Approximate values: calculated results with some random noise added.

The approximate r2SCAN with HSE06 band edges data give the hole barrier for NbGa3 deposited on 6H-SiC (000-1) (remark: this method failed its lab check) as 1.0 eV.
This section concerns Ni diffusing interstitially in corundum aluminum oxide (q = 0), whose migration barrier (in all three dimensions) in approximate r2SCAN is about 1.61 eV.
Modelling the interface of CdSe0.9375S0.0625 with Zn0.25Cd0.75S0.375Te0.625 on a (001) GaSb substrate with approximate HSE06 with spin–orbit coupling, one finds that the hole barrier from the first layer into the second is -0.4 eV.
If approximate r2SCAN+rVV10 with HSE06 band edges is used for ZrNCl on MoSe2, the resulting electron barrier from the lower sheet into the upper is -0.6 eV.
Note that the approximate r2SCAN migration barrier (within the (0 0 1) plane) for Va_{N}-mediated C_{N} diffusion in WC-type tantalum mononitride is 4.87 eV.
According to approximate r2SCAN (Ansatz, on a learned potential's structure, mesh ang: 24, spin orbit: True), the segregation energy per defect for a Σ13(134) boundary in iridium with carbon occupying interstice 3 and with fluorine and nitrogen replacing the host atoms at the loose and tight sites respectively equals about -0.82 eV.
The approximate HSE06 value of the binding energy (positive if they attract) (between neutral defects) for a B_{Si}-F_{O} pair in disilicon dinitride oxide (Si2N2O) (Cmc2_1, No. 36) (remark: the host may rearrange around F_O(0)) is about 6.2 eV.
Question: For the As2Se3 (010)/ferroelectric orthorhombic HfO2 (110) interface, what is the valence offset (film less substrate) in approximate r2SCAN+rVV10 with HSE06 band edges? Answer: 1.2 eV.
Based on approximate HSE06, the binding energy (positive if they attract) (between neutral defects) for N on O's site next to Y on Zr's site in ZrSiO4 (I41/amd) is estimated at about 1.2 eV.
Density functional theory with approximate r2SCAN puts the energy relative to the main interface site (in place of Ge, in the second atomic layer of Si0.25Ge0.75) for substitutional Bi on Ge or Si sites at the Ge/Si0.25Ge0.75(001) interface (incorporated dose: 1.59x10^14 at/cm2) (remark: the alloy is an ordered stand-in) at 0.0 eV.
Entry for Ni (111) on hexagonal CdSe (10-10) (remark: this method failed a lab check: a barrier's change between two metals on one substrate): approximate r2SCAN+rVV10 with HSE06 band edges hole barrier = about 1.3 eV.
